Values estimated by a neural network (not calculations)

Calculations on F on O's site in K4SnO4 (P-1) (in the growth that favours it most) with ML-r²SCAN with HSE06 band edges (remark: further charges may be stable) yield a formation energy with Fermi level in mid gap of 0.34 eV.
With ML-r²SCAN+rVV10 with HSE06 band edges, we obtain for interstitial Ag (Ag_i) in lead(II) oxide (Pbcm) (in the growth that favours it most) (remark: further charges may be stable) a formation energy with Fermi level in mid gap of 1.67 eV.
With an ML model of the study of a defect (r²SCAN, against HSE06's band edges), we obtain for Si on the Al site (Si_Al) in LaAl7N8 (Cm) (remark: further charges may be stable) a defect's formation energy in mid-gap, under the growth that favours it of -0.40 eV.
With ML-r²SCAN with HSE06 band edges, we obtain for a vacancy on the As sublattice (V_As) in ordered Ga0.25Al0.75As (P-43m) (in the growth that favours it most) (remark: further charges may be stable) a formation energy with Fermi level in mid gap of 3.33 eV.
Calculations on interstitial Li in ErPO4 (I41/amd) (in the growth that favours it most) with ML-r²SCAN with HSE06 band edges (remark: further charges may be stable) yield a formation energy with Fermi level in mid gap of 0.75 eV.
With ML-r²SCAN with HSE06 band edges, we obtain for Ba on the Mg site (Ba_Mg) in PbMg7Mo16O32 (I-42m) (in the growth that favours it most) (remark: further charges may be stable) a formation energy with Fermi level in mid gap of 2.50 eV.
Calculations on Sc on the Ti site (Sc_Ti) in TiInGe26N37 (C2/m) (in the growth that favours it most) with ML-r²SCAN with HSE06 band edges (remark: further charges may be stable) yield a formation energy with Fermi level in mid gap of 0.83 eV.
Calculations on Ti on the Y site (Ti_Y) in YCuO2 (R-3m) with an ML model of the study of a defect (r²SCAN, against HSE06's band edges, with one trapped carrier's self-interaction removed) (remark: further charges may be stable) yield a defect's formation energy in mid-gap, under the growth that favours it of 2.06 eV.
Calculations on a native O interstitial (O_i) in KBa2AsO (Pnma) (in the growth that favours it most) with ML-r²SCAN with HSE06 band edges (remark: further charges may be stable) yield a formation energy with Fermi level in mid gap of 0.69 eV.
With ML-r²SCAN with HSE06 band edges, we obtain for Sn on Ga's site in Ga2S3 (Cc) (in the growth that favours it most) (remark: further charges may be stable) a formation energy with Fermi level in mid gap of 1.05 eV.
Calculations on F on the Se site (F_Se) in wurtzite-stannite Cu2MgSiSe4 (in the growth that favours it most) with ML-r²SCAN with HSE06 band edges (remark: further charges may be stable) yield a formation energy with Fermi level in mid gap of 2.26 eV.
Calculations on Hf on the Se site (Hf_Se) in MgHfSe3 (P-31m) (in the growth that favours it most) with ML-r²SCAN with HSE06 band edges (remark: further charges may be stable) yield a formation energy with Fermi level in mid gap of 2.17 eV.
With ML-r²SCAN with HSE06 band edges, we obtain for a vacancy on the Sb sublattice (V_Sb) in KY2SbTe2 (P-3m1) (in the growth that favours it most) (remark: further charges may be stable) a formation energy with Fermi level in mid gap of 0.53 eV.
With ML-r²SCAN+rVV10 with HSE06 band edges, we obtain for F on the S site (F_S) in ZnBeS2 (I-42d) (in the growth that favours it most) (remark: further charges may be stable) a formation energy with Fermi level in mid gap of 1.69 eV.
With ML-r²SCAN with HSE06 band edges, we obtain for Al on the Be site (Al_Be) in HgBeSe2 (Pna21) (in the growth that favours it most) (remark: further charges may be stable) a formation energy with Fermi level in mid gap of -0.05 eV.
With ML-r²SCAN with HSE06 band edges, we obtain for a vacancy on the Mg sublattice (V_Mg) in ordered Mg0.75Zn0.25O (P-43m) (in the growth that favours it most) (remark: further charges may be stable) a formation energy with Fermi level in mid gap of 3.74 eV.
Calculations on a native O interstitial (O_i) in monoclinic YAM (in the growth that favours it most) with ML-r²SCAN with HSE06 band edges (remark: further charges may be stable) yield a formation energy with Fermi level in mid gap of 0.77 eV.
With an ML model of the study of a defect (r²SCAN+rVV10, against HSE06's band edges), we obtain for interstitial Mg (Mg_i) in GaAl5Sb4As2 (P-4m2) (remark: further charges may be stable) a defect's formation energy in mid-gap, under the growth that favours it of 1.73 eV.
Calculations on C on the O site (C_O) in 1:2 ordered perovskite barium magnesium tantalate (in the growth that favours it most) with ML-r²SCAN with HSE06 band edges (remark: further charges may be stable) yield a formation energy with Fermi level in mid gap of 3.20 eV.
With ML-r²SCAN+rVV10 with HSE06 band edges, we obtain for Cd on the Hg site (Cd_Hg) in Mg2CdHgSe4 (P4/nmm) (in the growth that favours it most) (remark: further charges may be stable) a formation energy with Fermi level in mid gap of -0.09 eV.
With ML-r²SCAN with HSE06 band edges, we obtain for Ti on the Ta site (Ti_Ta) in Ta2Pt3Se8 (Pbam) (in the growth that favours it most) (remark: further charges may be stable) a formation energy with Fermi level in mid gap of 0.37 eV.
Calculations on O on P's site in Ba3(BO3)P (P63/mmc) (in the growth that favours it most) with ML-r²SCAN with HSE06 band edges (remark: further charges may be stable) yield a formation energy with Fermi level in mid gap of 1.47 eV.
With ML-r²SCAN+rVV10 with HSE06 band edges, we obtain for N on the Se site (N_Se) in Cu2CdGeTeSe3 (Cm) (in the growth that favours it most) (remark: further charges may be stable) a formation energy with Fermi level in mid gap of 2.55 eV.
Calculations on K on the Te site (K_Te) in KLa5Te8 (I-4) (in the growth that favours it most) with ML-r²SCAN+rVV10 with HSE06 band edges (remark: further charges may be stable) yield a formation energy with Fermi level in mid gap of 1.63 eV.
With an ML model of the study of a defect (r²SCAN, against HSE06's band edges), we obtain for interstitial Ga in Bi2Mo3O12 (P21/c) (remark: further charges may be stable) a defect's formation energy in mid-gap, under the growth that favours it of -0.03 eV.
Calculations on interstitial Br (Br_i) in TlYSe2 (R-3m) with an ML model of the study of a defect (r²SCAN, against HSE06's band edges) (remark: further charges may be stable) yield a defect's formation energy in mid-gap, under the growth that favours it of 1.97 eV.
With ML-r²SCAN with HSE06 band edges, we obtain for Au on the Sr site (Au_Sr) in Sr3Al3Ge2SbO14 (P321) (in the growth that favours it most) (remark: further charges may be stable) a formation energy with Fermi level in mid gap of 2.34 eV.
With ML-r²SCAN with HSE06 band edges, we obtain for P on Si's site in ZrSiO4 (I41/a) (in the growth that favours it most) (remark: further charges may be stable) a formation energy with Fermi level in mid gap of -0.42 eV.
Calculations on Bi on Ga's site in Ba2Sr4Ga6O15 (Ima2) with an ML model of the study of a defect (r²SCAN, against HSE06's band edges) (remark: further charges may be stable) yield a defect's formation energy in mid-gap, under the growth that favours it of 0.98 eV.
With an ML model of the study of a defect (r²SCAN+rVV10, against HSE06's band edges), we obtain for Zr on W's site in TiW2O8 (P-31c) (remark: further charges may be stable) a defect's formation energy in mid-gap, under the growth that favours it of 3.12 eV.
Calculations on As on S's site in LiPS2 (Cc) (in the growth that favours it most) with ML-r²SCAN with HSE06 band edges (remark: further charges may be stable) yield a formation energy with Fermi level in mid gap of 1.43 eV.
With an ML model of the study of a defect (r²SCAN, against HSE06's band edges), we obtain for Co on the Cu site (Co_Cu) in Cu2ZnGeTeS3 (Cm) (remark: further charges may be stable) a defect's formation energy in mid-gap, under the growth that favours it of 0.62 eV.